# Machine-learning estimates for materials that may not exist (not simulated directly)

Sc₆SiTe₂ in Pnma, orthorhombic; ML-r2SCAN meta-GGA; shear elastic modulus 45.6 GPa
Sc₂SiO₅ in I4₁/amd, tetragonal; ML-r2SCAN meta-GGA; shear elastic modulus 85 GPa
Nb₂K₂O₇ in C2/c, monoclinic; ML-r2SCAN meta-GGA; hole effective mass mp* 13.4 m_0
film of gold (001) on Ca-terminated calcium zirconate (010); ML-r2SCAN+rVV10 with HSE06 band edges; electron injection barrier 2.83 eV
NaRb₂PoAt in I4̄m2, tetragonal, calculated at 300 K; ML-r2SCAN meta-GGA; isotopically pure lattice thermal conductivity 0.56 W m⁻¹ K⁻¹
monolayer WSSe (S side down) on Ti2CCl2; ML-r2SCAN+rVV10; unrelaxed work of adhesion 0.29 J m⁻²
MgP₂ in P4₃2₁2, tetragonal, Se_{P}; ML-HSE06 hybrid DFT (remark: further charges may be stable); E(+/0) - E_VBM 1.54 eV
Ti5MgB8 in P-6m2, (20-21) surface; ML-r2SCAN meta-GGA; surface energy γ 2.81 J m⁻²
La6GaCo4 in I4/mmm, (114) surface; ML-r2SCAN meta-GGA; surface energy γ 0.81 J m⁻²
ZrSO₄ in P2₁/c, monoclinic; ML-r2SCAN meta-GGA; optical permittivity ε_opt 3.82
InLaLi₂Se₄ in Ama2, orthorhombic; ML-r2SCAN meta-GGA; r2SCAN electronic dielectric constant 5.95
PbPr2Se4 in I-42d; ML-HSE06 hybrid DFT; optical permittivity ε_opt 9.7
lead hafnate/LaAl₀.₅Ga₀.₅O₃ heterostructure on a (001) Na₀.₅Ag₀.₅TaO₃ substrate; an ML model of a dielectric-dependent hybrid with spin–orbit coupling (remark: this method failed a lab check); conduction band offset Ec(LaAl₀.₅Ga₀.₅O₃) − Ec(PbHfO₃) 1.63 eV
a-Ti₀.₇₂Zr₀.₂₈O₀.₈₁₉N₀.₇₈₇; ML-r2SCAN with HSE06's shift (remark: a learned potential made the glass; this method failed a lab check); predicted Tauc gap energy ET 2.92 eV
Sr₃Ti₂O₇ (001)/copper gallium diselenide (103) interface; ML-r2SCAN+rVV10 (remark: this method failed a lab check); ideal work of separation (W_sep) 0.80 J m⁻²
LaCaSi₂ (021) in Cmcm, orthorhombic; ML-RPBE; energy of nitrogen adsorption with the revised Perdew–Burke–Ernzerhof (RPBE) functional -1.03 eV